La4BiNTe (Cmcm) was studied in ML-r²SCAN+rVV10 (remark: without LO-TO splitting), where its highest-frequency Γ mode without LO–TO splitting equals 346 cm^-1. Within ML-r²SCAN+rVV10, rhombohedral CsTbS₂ (R-3m, #166) (remark: without LO-TO splitting) is found to have a highest-frequency Γ mode without LO–TO splitting of 275 cm^-1. monoclinic Na₂(OH)Cl (P2₁/m, #11) was studied in ML-r²SCANh (remark: without LO-TO splitting), where its highest-frequency Γ mode without LO–TO splitting equals 3717 cm^-1. Within ML-DFT-r2SCAN, tetragonal Sm₄NbCo₁₂B₁₀ (P4mm, #99) (remark: without LO-TO splitting) is found to have a highest-frequency Γ mode without LO–TO splitting of 688 cm^-1.